1. BaSrCaSbAs (space group Cmc2_1), temperature: 300 K: ML-r2SCAN+rVV10 ω at 90% κph accumulation 108 cm-1